Estimates, from a fitted model

# ML-estimated refractive index; ML-estimated thermal conductivity λ [W/(m K)]; ML-estimated polycrystalline bulk modulus [GPa]; ML-estimated melting point [kelvin]; ML-estimated band gap [eV]
Zn0.11Ga2Ni0.89Cl8: 1.72, 1.21, 14.2, 528, 3.71
GeSO3: 1.75, 3.57, 23.1, 663, 5.06
Ba6AgP3Cl4: 2.47, 0.83, 32.8, 1285, 1.52
SbBr5 (antimony pentabromide): 2.21, 0.79, 7.8, 317, 2.19
Mg0.12Zn0.88O: 1.91, 13.7, 137, 2005, 3.51
Na2BaAlF7: 1.40, 1.47, 49.9, 1098, 9.88
F2: 1.41, 2.33, 4.01, 78.0, 6.13
K2Ti3O7: 2.02, 2.80, 98, 1591, 3.37
Cs2GeI4: 2.34, 0.344, 10.3, 747, 2.19
K2H2SO5: 1.47, 1.12, 26.9, 732, 7.22
PbS2 (lead(IV) sulfide): 3.40, 1.46, 56, 1021, 1.08
CrZnO4: 2.10, 3.52, 77, 1098, 2.31
Cd1.002Se0.97Sb0.0258Cl0.0022: 2.55, 4.62, 52, 1454, 1.72
HgI0.4Br0.6: 2.35, 0.382, 16.0, 515, 2.44
Ba2TiPdO6: 2.53, 3.24, 139, 1839, 1.80
Ca0.38Sr0.31Ba0.3069Eu0.0031F2: 1.45, 2.29, 65, 1483, 10.24
Cs4Cd4H2S6O25: 1.60, 1.10, 31.7, 997, 5.36
NaGdTe2S8: 2.63, 0.94, 28.4, 868, 1.83
V2Fe3H4Br2O10: 2.09, 3.17, 43.3, 933, 1.88
Li3Ga2BP4H2O17: 1.59, 2.05, 60, 1076, 6.71
Ca0.002Mg0.005Mn0.0135In0.0045Fe0.975CO3 (space group R-3c, No. 167): 1.83, 4.25, 118, 1205, 3.37
Hf3Fe2W2O15: 2.26, 3.10, 176, 1836, 2.24
Na2Zn3O4: 1.81, 5.4, 83, 1431, 3.19
MgZn3H18N6Cl8: 1.61, 1.40, 19.9, 566, 5.58